Estimates, from a fitted model

# ML-estimated average atomic volume [Å^3]; ML-estimated formation enthalpy per atom [eV/atom]
Bi3Th2H2I2N3 (P2/c) is 23.6 -0.9
Ti4NpH8S3Cl2 is 12.86 -1.0
Ba2NpNiO6 is 14.31 -2.9
U4O4S3 is 16.63 -2.9
Ca7Th4VO17F is 14.52 -3.6
Ta3UO10 is 12.92 -3.2
UGe2Rh2 is 17.16 -0.74
AlUO4 is 11.96 -3.5
NpSe4Cl2 is 28.0 -0.9
Mn3UK2Se6 is 27.4 -1.2
MgPo is 35.5 -0.77
AmBr2 is 31.8 -2.0